Estimated by a model fitted to DFT

Crystal; Theory; Remark; Work per unit area to separate the interface into two free surfaces [J/m²]
Si(110) with a Bi(01-12) overlayer; ML-predicted r2SCAN+rVV10; this method failed a lab check: work of separation; 1.49
NiAs(10-11) with an Ir(111) overlayer; ML-predicted r2SCAN+rVV10; -; 3.25
LaRh(010) with a HoHg(100) overlayer; ML-predicted r2SCAN+rVV10; -; 2.09
Pnma Co2Si(001) on Fd-3m C(110); ML-predicted r2SCAN+rVV10; this method failed a lab check: work of separation; 4.59
C2/m Ni3Sn4(100) on P-3m1 La2O2S(0001); ML-predicted r2SCAN+rVV10; this method failed a lab check: work of separation; 1.29
Na(100) with a NbAs(103) overlayer; ML-predicted r2SCAN+rVV10; -; 1.11
MgAu(100) with an IrGe(011) overlayer; ML-predicted r2SCAN+rVV10; -; 2.5
CuInSe₂(101) with a Sc₂C(10-10) overlayer; ML-predicted r2SCAN+rVV10; this method failed a lab check: work of separation; 2.24
CuBS₂(110) with a LaBr₃(11-20) overlayer; ML-predicted r2SCAN+rVV10; -; 0.22
RbDyO₂(10-11) with a ThCl₄(101) overlayer; ML-predicted r2SCAN+rVV10; -; 0.57
tetragonal BaTiO₃(110) with a ThSe(100) overlayer; ML-predicted r2SCAN+rVV10; this method failed a lab check: work of separation; 1.6
InSb(110) with a Cu₁₅Si₄(110) overlayer; ML-predicted r2SCAN+rVV10; this method failed a lab check: work of separation; 1.6
Er(10-10) with a LaPd₃(100) overlayer; ML-predicted r2SCAN+rVV10; -; 3.85
Pt(111) with an AuZn(111) overlayer; ML-predicted r2SCAN+rVV10; -; 3.4
BaMoO₃(111) with an InTe(111) overlayer; ML-predicted r2SCAN+rVV10; -; 1.83
CoPt(100) with a BaMoO₃(110) overlayer; ML-predicted r2SCAN+rVV10; -; 1.74